ML estimates for real and hypothetical materials (not simulated directly):

[ML-r²SCAN] Sn2Ag2NiMg8Y4 in P-4m2: r.m.s. Fermi speed = 4.48 ×10⁵ m/s
[ML-r²SCAN] niobium aluminum nitride (Nb4AlN2) in R-3m: r.m.s. Fermi speed = 4.38 ×10⁵ m/s
[ML-r²SCAN] intermetallic Ru4IrAu3 in P4/mmm: r.m.s. Fermi speed = 4.85 ×10⁵ m/s
[ML-r²SCAN] Dy6Sb2O in P21/c: r.m.s. Fermi speed = 2.08 ×10⁵ m/s
[ML-r²SCAN+rVV10] zirconium niobium selenide (ZrNb3Se6) in P-1: r.m.s. Fermi speed = 2.10 ×10⁵ m/s
[ML-r²SCAN] barium lanthanum arsenide (BaLa2As) in Pnma: r.m.s. Fermi speed = 1.81 ×10⁵ m/s
[ML-r²SCAN] intermetallic Ca3Zn3Cu4Ag2 in I-4m2: r.m.s. Fermi speed = 6.56 ×10⁵ m/s
[ML-r²SCAN] V6Fe2CoB10Mo6 in I4/m: r.m.s. Fermi speed = 2.28 ×10⁵ m/s
[ML-r²SCAN] Ca2Pt2SnAl3 in Cm: r.m.s. Fermi speed = 6.44 ×10⁵ m/s
[ML-r²SCAN] intermetallic Sr2Ag5Zn3 in Cmc21: r.m.s. Fermi speed = 5.51 ×10⁵ m/s
[ML-r²SCAN] manganese nickel palladium germanide (Mn2NiPdGe) in P4/mmm: r.m.s. Fermi speed = 4.06 ×10⁵ m/s
[ML-r²SCAN] Sr2Cu2Sn in Cmmm: r.m.s. Fermi speed = 6.43 ×10⁵ m/s
[ML-r²SCAN] lanthanum ruthenium rhodium germanide (La3Ru2Rh2Ge4) in Pbam: r.m.s. Fermi speed = 2.76 ×10⁵ m/s
[ML-r²SCAN] TiAu2Pd in P4/mmm: r.m.s. Fermi speed = 3.79 ×10⁵ m/s
[ML-r²SCAN+rVV10] S3AsTeSe in P21/m: r.m.s. Fermi speed = 4.52 ×10⁵ m/s
[ML-r²SCAN] AuGaNb10CN2 in C2/m: r.m.s. Fermi speed = 2.60 ×10⁵ m/s
[ML-r²SCAN] Pt3Ge2Sn2 in Fd-3m: r.m.s. Fermi speed = 7.35 ×10⁵ m/s
[ML-r²SCAN] CaNi27Si26 in Pm-3m: r.m.s. Fermi speed = 4.46 ×10⁵ m/s
[ML-r²SCAN] Al2CuIr2NiTi2 in P-4m2: r.m.s. Fermi speed = 2.90 ×10⁵ m/s
[ML-r²SCAN] intermetallic Mg3FeIr2In3 in P-62m: r.m.s. Fermi speed = 4.61 ×10⁵ m/s
[ML-r²SCAN] Au5OSn in P4/mmm: r.m.s. Fermi speed = 8.5 ×10⁵ m/s
[ML-r²SCAN] TiInPd2Au in P21: r.m.s. Fermi speed = 3.18 ×10⁵ m/s
[ML-r²SCAN+rVV10] AlLa2SbAs in P21/m: r.m.s. Fermi speed = 3.89 ×10⁵ m/s
[ML-r²SCAN] Na3LiGaGe3 in Cmm2: r.m.s. Fermi speed = 6.19 ×10⁵ m/s